Estimates, from a fitted model

# ML-estimated band gap E_g [electron volts]; ML-estimated formation enthalpy [eV per atom]; ML-estimated shear modulus G [GPa]
Ba2Mn2Sb2Se | 0.54, -1.04, 22.6
H4Pb3C0.8Rh3.2Br4O4 (#60) | 2.5, -0.87, 14.4
AlPdDy3S7 | 1.8, -1.81, 36.0
Cu2SiS0.6Se2.4 (Cc) | 1.9, -0.41, 29.0
RbHg0.7Zn0.3TlSe3 | 1.6, -0.62, 10.8
Bi4Sn1.63Si1.37O12 | 3.5, -1.87, 44.5
Al0.1In0.53Ga0.37P0.05As0.95 | 1.0, -0.36, 34.8
Zn0.85Mg0.15Te | 2.4, -0.66, 20.8